Machine-learning estimates, not calculations

At the surrogate HSE06 level, the (Ta_{Zr}–Ta_{Zr}) defect complex in monoclinic ZrO2 [P21/c] (remark: shallow levels aren't counted) shows a (+/0) donor level above the valence band of 4.52 eV.